Values estimated by a neural network for real and hypothetical materials (not first-principles results)

| Compound | Symmetry | Method | Result |
|---|---|---|---|
| beta-ScO(OH) | - | ML-r2SCAN+rVV10 | shear modulus of elasticity 69 GPa |
| LiMgCuGa | P2/m, monoclinic | ML-r²SCAN | E_form -0.20 eV/atom |